Surrogate-model predictions

Within ML-r²SCAN, the AgCuY2O4(10-10) surface (space group P-6m2) is found to have a surface energy per unit area of 0.8 J/m^2. a VZn3/3C-SiC(100) stack was studied in ML-r2SCAN with HSE06 band edges (remark: this method failed a lab check), where its electron barrier height equals 0.4 eV. Within ML-r2SCAN+rVV10 with HSE06 band edges, PdSe2 monolayer supported on IrO2(110) (remark: this method failed a lab check) is found to have an electron barrier height of 1.3 eV. A dilute Ga impurity in palladium was studied in ML-r²SCAN, where its ΔH_sol (elemental solute reference) equals -2.0 eV. CuGaF (space group P3m1) was studied in ML-r2SCAN+rVV10, where its predicted energy gap equals 0.0 eV. Within ML-r²SCAN, La2P3N7 (space group C2/c) (remark: without LO-TO splitting) is found to have a highest optical phonon frequency at Γ of 1133 cm^-1. Y7Zr8TaN16 (space group P-1) was studied in ML-r²SCAN, where its predicted energy gap equals 0.0 eV. Interstitial Y (Y_i) in yttrium molybdate (space group Pba2) (growth conditions giving the lowest defect formation energy) was studied in ML-r2SCAN with HSE06 band edges (remark: further charges may be stable), where its formation energy with the Fermi level at midgap equals 0.6 eV.